# A fitted model's guesses

When the In₀.₅Ga₀.₅As/In₀.₂₅Ga₀.₇₅As₀.₆₈₇₅P₀.₃₁₂₅ interface grown on Al₀.₈₁₂₅Ga₀.₁₈₇₅P(001) is calculated with ML-HSE06 + spin-orbit coupling (remark: this method failed a lab check), the hole barrier from the first layer into the second is 0.27 eV. We ran ML-r²SCAN on CoIn(110) (Pm3̄m) and found that its work function is 4.55 eV.